Surrogate-model predictions

We ran ML-predicted HSE06 on a single Te atom replacing O as a nearest neighbour of the O interstitial in α-quartz SiO2 and found that its pair binding energy (Te_O(0) + O_i(-1) → Te_O–O_i(-1)) is 1.99 eV.

We ran surrogate HSE06 on a single Cl atom replacing S and the Br_S substitutional defect on neighbouring sites in 2H-WS2 and found that its pair binding energy for a Fermi level at the valence band's top is -0.34 eV.

When a vacancy left by a missing O atom and C on the La sublattice side by side in hexagonal La2O3 is calculated with ML-predicted HSE06, the energy released by the reaction C_La(+1) + v_O(0) → C_La–v_O(+1) is 1.01 eV.

When a H interstitial beside Ta at a Si site in HfSiO4 (I41/amd) is calculated with ML-predicted HSE06 (remark: shallow levels aren't counted), the thermodynamic charge transition level (+2/0) from the valence band is 3.82 eV.

When a nearest-neighbor pair of zirconium at a germanium site and copper replacing a germanium atom in hexagonal GeO2 is calculated with ML-predicted HSE06, the pair binding energy for a Fermi level at the host's own trapped hole's level is 0.51 eV.

When a single Te atom replacing O paired with the Ti-on-Zr substitution at nearest-neighbour distance in monoclinic ZrO2 is calculated with ML-predicted HSE06 (remark: shallow levels aren't counted), the ε(0/-1) − E_V is 3.82 eV.

When interstitial gallium diffusion in Si2N2O (Cmc21) (orthorhombic, charge -1) is calculated with ML-HSE06, the kinetic barrier to long-range diffusion is 0.83 eV.

We ran ML-HSE06 on Lu on Ga's site next to Zn on Ga's site in β-Ga2O3 and found that its binding energy (positive if they attract) (Lu_Ga(0) + Zn_Ga(-1) → Lu_Ga–Zn_Ga(-1)) is 0.07 eV.

When Fe substituting for Al next to interstitial Be in alpha-Al2O3 (R-3c) is calculated with estimated HSE06 (remark: shallow levels aren't counted), the thermodynamic charge transition level (-1/-2) from the valence band is 7.51 eV.

When K replacing a Hf atom next to interstitial H in HfO2 (Pca21) is calculated with estimated HSE06, the binding energy in the neutral charge state is 5.04 eV.

We ran ML-estimated HSE06 on Te in place of one C atom next to interstitial H in 4H-SiC and found that its binding energy (attraction positive) for Te_C(+2) + H_i(+1) → Te_C–H_i(+3) is -0.61 eV.

We ran ML-estimated HSE06 on a Ga atom occupying an In site next to Se at an O site in bixbyite In2O3 (Ia-3) (remark: shallow levels aren't counted) and found that its energy of the +6/+4 transition above the valence band top is 0.48 eV.

We ran ML-estimated r2SCAN on interstitial Se diffusion in Si (Fd-3m) (diamond-cubic, charge +1) and found that its migration barrier is 1.29 eV.

We ran ML-predicted r2SCAN on O migration by the interstitial mechanism in AlN (P63mc) (wurtzite, charge +2) and found that its activation energy for migration is 2.13 eV.

When a nearest-neighbor pair of a sodium interstitial and cadmium at a tin site in rutile SnO2 is calculated with estimated HSE06, the binding energy (positive if they attract) (Cd_Sn(-1) + Na_i(+1) → Cd_Sn–Na_i(0)) is 0.83 eV.

When Ti_i in the 0 charge state in ZnS (zinc-blende) is calculated with estimated r2SCAN, the rate-limiting migration barrier is 1.18 eV.

We ran estimated HSE06 on a nearest-neighbor pair of a H interstitial and interstitial Be in wurtzite ZnO (remark: shallow levels aren't counted) and found that its energy of the +3/+1 transition below the conduction band bottom is 0.28 eV.

When a nearest-neighbor pair of an extra, interstitial F atom and an extra, interstitial Cu atom in BN (F-43m) is calculated with ML-predicted HSE06 (remark: shallow levels aren't counted), the transition level above valence band (0/-2) is 5.54 eV.

We ran estimated HSE06 on Ba occupying one Ca site and Be substituting for Ca on neighbouring sites in fluorite CaF2 and found that its pair binding energy for a Fermi level at the conduction band's bottom is 0.52 eV.

When a complex of Na at a site normally held by Ti and a single Li atom replacing Ti at nearest-neighbour separation in rutile TiO2 is calculated with ML-estimated HSE06, the neutral complex dissociation energy is 1 eV.

When a nearest-neighbor pair of a Cl_As substitution and a Ca atom occupying an In site in CuAu-I ordered InGaAs2 (P-4m2) (an ordered alloy) is calculated with ML-HSE06, the binding energy (positive if they attract) (Ca_In(-1) + Cl_As(+2) → Ca_In–Cl_As(+1)) is 1.09 eV.

When the nearest-neighbour pair of Mg at a site normally held by In and Sr at a site normally held by In in zinc-blende InP is calculated with surrogate HSE06, the complex binding energy for total charge 0 is 0.44 eV.

When a F_i interstitial beside Mg substituting for C in C (Fd-3m) is calculated with ML-estimated HSE06 (remark: shallow levels aren't counted), the -1/-2 charge-state transition energy above the VBM is 3.91 eV.

When Al_Ru–V_Ru pair in Ru (hcp) is calculated with ML-estimated r2SCAN, the activation energy for migration is 2.13 eV.